Estimates for ideal, clean interfaces

Pm-3m SrHg(110) on P31c Si3N4(10-10) by ML-r²SCAN+rVV10 (remark: this method failed a lab check: work of separation) -> work of separation per unit area 2.33 J/m²
film of P6₃mc CdS(112̄0) on P2₁3 RuSi(110) by ML-r²SCAN+rVV10 -> work of separation per unit area 1.42 J/m²
film of I4/mcm Nb₅Ge₃(110) on R3̄c AlF₃(011̄2) by ML-r²SCAN+rVV10 (remark: this method failed a lab check: work of separation) -> work of separation per unit area 0.75 J/m²
film of P6̄m2 TaN(101̄1) on I4₁/amd YSi₂(101) by ML-r²SCAN+rVV10 -> work of separation per unit area 3.02 J/m²
film of Fd3̄m ScNi₂(100) on Cmce KO(110) by ML-r²SCAN+rVV10 (remark: this method failed a lab check: work of separation) -> work of separation per unit area 1.53 J/m²
film of I4/mcm Mo₅Si₃(100) on Pnma Ca₂Si(001) by ML-r²SCAN+rVV10 (remark: this method failed a lab check: work of separation) -> work of separation per unit area 2.12 J/m²
film of Im3̄ IrAs₃(100) on F4̄3m ZnTe(100) by ML-r²SCAN+rVV10 -> work of separation per unit area 0.8 J/m²
C2/c Pd5B2(201) on Pm-3m TbZn(111) by ML-r²SCAN+rVV10 -> work of separation per unit area 3.59 J/m²
film of Pnma SrHfO₃(010) on Pnnm FeAs₂(101) by ML-r²SCAN+rVV10 -> work of separation per unit area 1.3 J/m²
film of Fm3̄m SrO(100) on Pnma TcP₃(100) by ML-r²SCAN+rVV10 -> work of separation per unit area 0.57 J/m²
film of P4₂/mnm MoO₂(100) on Fm3̄m ZrC(100) by ML-r²SCAN+rVV10 -> work of separation per unit area 1.25 J/m²
film of Pm3̄m HfRu(111) on Fm3̄m K₂Te(111) by ML-r²SCAN+rVV10 (remark: this method failed a lab check: work of separation) -> work of separation per unit area 0.96 J/m²
film of P6/mmm NdGa₂(0001) on R3̄m KBiS₂(112̄0) by ML-r²SCAN+rVV10 (remark: this method failed a lab check: work of separation) -> work of separation per unit area 1.88 J/m²
film of Pm3̄m BaSnO₃(110) on Pm3̄m CsCl(110) by ML-r²SCAN+rVV10 -> work of separation per unit area 0.78 J/m²
film of Pm3̄m Cu₃Au(100) on Pm3̄m RuAl(111) by ML-r²SCAN+rVV10 -> work of separation per unit area 4.1 J/m²
Zn(0001) on TiO2(101) (rutile structure) by ML-r²SCAN+rVV10 (remark: this method failed a lab check: a work of adhesion's change between two substrates) -> interface separation energy 0.74 J/m²